Neural-network predictions for known or invented materials (not calculations).

When Cu5Bi5Sb4P6S30 in C2/m, #12 is calculated with ML-r2SCAN and r2SCAN+rVV10, the high-frequency dielectric constant ε_∞ is 8.5.
We ran ML-HSE06 + spin-orbit coupling on In0.75Al0.25As0.75Sb0.25/In0.5625Al0.4375As0.125P0.875 on AlSb(001) (remark: this method failed a lab check) and found that its E_v(In0.75Al0.25As0.75Sb0.25) - E_v(In0.5625Al0.4375As0.125P0.875) is 0.33 eV.